Estimates, from a fitted model

Columns: ML-estimated formation enthalpy [eV/at.]; ML-estimated incompressibility [GPa]; ML-estimated polycrystalline shear modulus [GPa]; ML-estimated melting point [K]
H6 Li8 N5 Na1: -0.54, 29.2, 24.3, 735
Ca5(Tm7O13)2: -3.8, 136, 72, 2525
Cr1 Ge2: -0.04, 118, 85, 1200
Rh2 Si9 [Pc, no. 7]: -0.30, 145, 79, 1315
CsAgAuI4Br: -0.62, 12.7, 5.6, 596
K1 S3: -0.63, 14.7, 8.5, 562
SbBr4: -0.54, 9.5, 4.82, 356
silicon tetrahydride (SiH₄): 0.03, 3.52, 3.09, 104
Cs4K3P2Br13: -1.4, 11.4, 5.9, 711
Sr2LuSbO6: -3.0, 151, 78, 2499
Ca1 H8 I2 O4: -1.2, 20.2, 8.6, 595
Au1 Bi2 Br11 Cs1 Rb1: -1.0, 13.5, 6.1, 642
H3 N1 O3 W1: -1.2, 22.4, 13.2, 633
Al1 Pd3: -0.67, 173, 59, 1632
Bi1 Dy1 O3: -2.5, 86, 43.8, 1690
C1 Hf2: -0.8, 162, 77, 2995
rubidium hexafluorophosphate (RbPF₆): -3.0, 12.9, 7.1, 461
Nb1 Te3: -0.43, 45.5, 24.0, 1326
Br1 O10 Pr1 Tm6: -3.8, 135, 62, 2337
Ba3 F32 La6 Li2 Sc2: -4.2, 69, 31.4, 1207
Cl6 In1 K1 Rb2: -2.0, 16.8, 8.4, 944
H2 Na2 O5 S1: -1.7, 31.8, 15.9, 733
Br6 Ca1 K2 Pd1: -1.6, 19.0, 8.8, 819
Ge1 O8 Se3: -1.1, 33.2, 25.0, 794